R-3m MgAl2Se4(0001) on P-3m1 MgBr2(0001) by ML-r²SCAN+rVV10 with HSE06 band edges => E_v(MgAl2Se4) - E_v(MgBr2) 2.56 eV
Ca3AlN (calcium aluminum nitride) (space group R3m) by ML-DFT-HSE06 => estimated VBM–CBM gap 0.00 eV
Ag3NSO3 (space group R3c), N-site vacancy (VN) by ML-DFT-HSE06 (remark: further charges may be stable) => (+/0) level relative to the valence band maximum 1.28 eV
Hf-Rh-Pd compound HfRh2Pd (space group P4/mmm), (001) face by ML-DFT-r2SCAN => WF 4.40 eV
GeB2O4 (space group I-42d) by ML-DFT-r2SCAN (remark: without LO-TO splitting) => highest-frequency Γ mode without LO–TO splitting 1147 cm-1
Ca2Cl3F (space group C2/m) by ML-r²SCAN+rVV10 => hole mass 2.90 m_0
BiZn6IO12 (space group Pa-3), neutral I-site vacancy (VI), I-rich by ML-DFT-r2SCAN => ΔE_f 7.70 eV
Ca4Ag2O (calcium silver oxide) (space group P4/nmm), (111) face by ML-DFT-r2SCAN => WF 2.90 eV
SrHgCdF6 (strontium mercury cadmium fluoride) (space group P-6) by ML-DFT-r2SCAN => ε_∞ (r2SCAN) 2.81
Sc5Ga2Sb (space group Cmcm), (001) surface by ML-r²SCAN+rVV10 => WF 3.37 eV
BaPtCuBi2 (space group P21/m) by ML-r²SCAN+rVV10 => Drude plasma energy ħΩ_p 3.66 eV
YZn (110) deposited on InGaN2 (010) [wurtzite (10-10)], coincidence cell 2 by ML-r²SCAN+rVV10 with HSE06 band edges (remark: this method failed a lab check) => Φ_Bn -0.04 eV